Surrogate-model predictions

According to ML-HSE06, the first-neighbour pair formed by an interstitial Be atom and a single Sc vacancy in bixbyite Sc2O3 (remark: shallow levels aren't counted) has a transition level above valence band (+1/-1) of 1.13 eV. At the estimated HSE06 level, a single Al atom replacing C next to O at a site normally held by C in 4H-SiC (remark: shallow levels aren't counted) shows a +1/0 level, VBM-referenced of 2.43 eV. At the ML-estimated HSE06 level, the Sc_Ga substitutional defect and Be at a site normally held by Ga side by side in zinc-blende GaAs shows a pair binding energy (Be_Ga(-1) + Sc_Ga(0) → Be_Ga–Sc_Ga(-1)) of 0.03 eV. According to surrogate HSE06, Nb on La's site next to interstitial H in rhombohedral perovskite LaAlO3 has a binding energy (positive if they attract) (Fermi level at the valence band's top) of 0.32 eV. According to ML-predicted HSE06, the Mg_B-C_i complex in h-BN in P63/mmc (remark: shallow levels aren't counted) has a thermodynamic 0/-1 level above the valence band of 3.14 eV. At the ML-predicted HSE06 level, the nearest-neighbour pair of an extra Cu atom between lattice sites and Zr on the Al sublattice in α-Al2O3 shows a binding energy of the neutral pair of 2.14 eV. According to ML-estimated r2SCAN, the +2 state of mobile interstitial Mn in SiGe (ordered zinc-blende) has a migration enthalpy of 0.68 eV. At the ML-predicted HSE06 level, the F interstitial and the C interstitial on neighbouring sites in monoclinic ZrO2 in P21/c shows a reaction energy gain for C_i(+4) + F_i(-1) → C_i–F_i(+3) of 1.39 eV. At the estimated r2SCAN level, Si on interstitial sites with charge +2 in GaSb in F-43m (zinc-blende) shows a long-range migration barrier of 0.92 eV. At the ML-predicted HSE06 level, the nearest-neighbour pair of Mg at a site normally held by Si and the C-on-N substitution in sinoite (Si2N2O) shows an association energy for C_N(+1) + Mg_Si(+1) → C_N–Mg_Si(+2) of 2.33 eV. According to surrogate HSE06, a nearest-neighbor pair of a N interstitial and a Zn_Si substitution in diamond cubic Si in Fd-3m (remark: shallow levels aren't counted) has a transition level above valence band (0/-1) of 0.48 eV. At the surrogate HSE06 level, mobile interstitial Pt in the 0 charge state in TiO2 (anatase) shows a migration energy of 1.16 eV. According to ML-estimated HSE06, Ga substituting for Si directly beside substitutional Be on the Si site in beta-Si3N4 in P63/m (remark: shallow levels aren't counted) has a transition level above valence band (-1/-2) of 1.35 eV. At the ML-predicted HSE06 level, migration of interstitial Be in C in Fd-3m (diamond-cubic, charge +2) shows a migration barrier of 0.9 eV. At the estimated HSE06 level, carbon replacing an yttrium atom paired with nickel on the yttrium site in bixbyite Y2O3 (remark: shallow levels aren't counted) shows a +2/+1 level relative to the VBM of 0.95 eV. At the estimated HSE06 level, a single Cr interstitial and Ti occupying one Ge site side by side in alpha-quartz GeO2 in P3121 shows a binding energy (attraction positive) for Ti_Ge(0) + Cr_i(-1) → Ti_Ge–Cr_i(-1) of 0.46 eV. At the ML-predicted HSE06 level, a nearest-neighbor pair of a Na_Ga substitution and a magnesium atom occupying a gallium site in crystalline InGaZnO4, with Ga and Zn ordered in rows shows a binding energy (positive if they attract) (Fermi level at the valence band's top) of 0.65 eV. At the surrogate HSE06 level, a Cr atom at an interstitial site beside a vacant Ga site in cubic GaP shows an association energy for v_Ga(-1) + Cr_i(+1) → v_Ga–Cr_i(0) of 2.39 eV. At the ML-predicted HSE06 level, Ta on W's site next to Te on Se's site in 2H-WSe2 shows a binding energy of the complex formed via Ta_W(-1) + Te_Se(0) → Ta_W–Te_Se(-1) of -0.06 eV. According to surrogate HSE06, N on O's site next to interstitial O in Hf0.5Zr0.5O2 in hafnia's polar orthorhombic form, with Hf and Zr in alternate (001) planes (remark: shallow levels aren't counted) has a transition level above valence band (+5/+3) of 1.03 eV. At the ML-HSE06 level, N on O's site next to interstitial N in wurtzite ZnO in P63mc (remark: shallow levels aren't counted) shows a +3/+2 charge-state transition energy above the VBM of 0.24 eV. According to surrogate HSE06, a nearest-neighbor pair of tellurium replacing a nitrogen atom and substitutional scandium on the aluminum sublattice in wurtzite AlN has a binding energy of the neutral pair of 0.54 eV. According to ML-predicted HSE06, Mg on Sn's site next to N on O's site in rutile SnO2 in P42/mnm has a E_B (neutral) of 1.71 eV. At the ML-r2SCAN level, the +1 state of Mo_i in CdTe (zinc-blende) shows a diffusion barrier of 0.76 eV.